Predictions of a model fitted to DFT for possibly hypothetical materials (not calculations)

crystal; symmetry; method; result
orthorhombic Hf₆Ti₄Zn₄FeIr₆Rh₉; Amm2, orthorhombic; ML-DFT-r2SCAN; volume 15.3 Å³/atom
Rb2Li3I5; C2/m; ML-r²SCAN+rVV10 shifted to the HSE06 gap; birefringence at 589 nm 0.0106